# Properties predicted by machine learning for materials that may not exist

ML-DFT-r2SCAN gives AlNb on amorphous SiO2 (remark: a learned potential made the glass; this method failed a lab check) an effective work function of 4.00 eV.
ML-DFT-r2SCAN gives Ta₃Be/amorphous Al₂O₃ (remark: a learned potential made the glass; this method failed a lab check) an effective work function of 3.89 eV.
ML-DFT-r2SCAN gives crystalline W₃HfC₄/amorphous Al₂O₃, with 4.5 O/nm² at the interface (remark: a learned potential made the glass; this method failed a lab check) an effective work function of 4.29 eV.
ML-DFT-r2SCAN gives crystalline Au₃TiN₄/amorphous SiO₂ (remark: a learned potential made the glass; this method failed a lab check) an effective work function of 4.34 eV.
ML-DFT-r2SCAN gives Lu3Ni on amorphous HfO2 (remark: a learned potential made the glass; this method failed a lab check) an effective work function of 3.30 eV.
ML-DFT-r2SCAN gives ReIn/amorphous SiO₂ (remark: a learned potential made the glass; this method failed a lab check) an effective work function of 4.09 eV.
ML-DFT-r2SCAN predicts that crystalline AuPt/amorphous Al₂O₃, with 4.5 O/nm² at the interface (remark: a learned potential made the glass; this method failed a lab check) has an effective work function of 6.49 eV.
ML-DFT-r2SCAN gives crystalline Sr₃Tc/amorphous Al₂O₃ (remark: a learned potential made the glass; this method failed a lab check) an effective work function of 3.17 eV.
ML-DFT-r2SCAN predicts that crystalline IrSrN₂/amorphous HfO₂ (remark: a learned potential made the glass; this method failed a lab check) has an effective work function of 3.86 eV.
ML-DFT-r2SCAN predicts that Ga3Zr on amorphous ZrO2 with 2 O/nm² between them (remark: a learned potential made the glass; this method failed a lab check) has an effective work function of 3.97 eV.
ML-DFT-r2SCAN predicts that Zr3Ga on amorphous HfO2 (remark: a learned potential made the glass; this method failed a lab check) has an effective work function of 3.51 eV.
ML-DFT-r2SCAN gives crystalline Ti₃WN₄/amorphous Al₂O₃ (remark: a learned potential made the glass; this method failed a lab check) an effective work function of 3.42 eV.
ML-DFT-r2SCAN gives crystalline TaAlN2 on amorphous ZrO2 (remark: a learned potential made the glass; this method failed a lab check) an effective work function of 3.90 eV.
ML-DFT-r2SCAN gives W3Os on amorphous Al2O3 (remark: a learned potential made the glass; this method failed a lab check) an effective work function of 4.18 eV.
ML-DFT-r2SCAN gives Ba3Y on amorphous SiO2 (remark: a learned potential made the glass; this method failed a lab check) an effective work function of 2.83 eV.
ML-DFT-r2SCAN predicts that SnV on amorphous HfO2 (remark: a learned potential made the glass; this method failed a lab check) has an effective work function of 4.19 eV.